ML estimates for materials that may not exist (not simulated directly):

[ML-r2SCAN+rVV10] IrO3 (iridium trioxide) (P2_1/c), (100) surface plane: work function = 7.10 eV
[ML-DFT-r2SCAN] Ta3C (P42/n), (100) surface: work function = 3.82 eV
[ML-DFT-r2SCAN] Ti5Pd5Se2Au8 (P2/c), (10-2) surface: work function = 4.66 eV
[ML-DFT-r2SCAN] NbAs (niobium arsenide) (P-6m2), (11-22) surface plane: work function = 3.92 eV
[ML-r2SCAN+rVV10] Zn3Cr2O8(0001) slab (P-3m1): work function = 5.64 eV
[ML-DFT-r2SCAN] Mn3Pb(023) slab (Cmcm): work function = 4.03 eV
[ML-DFT-r2SCAN] Ca3MgCu2 (C2/m), (110) surface: work function = 2.80 eV
[ML-DFT-r2SCAN] Li2YZr2N4(02-21) slab (R-3m): work function = 2.11 eV